ML-DFT-r2SCAN gives Ir2PdSr2 [Immm] a shear modulus of 39.3 GPa.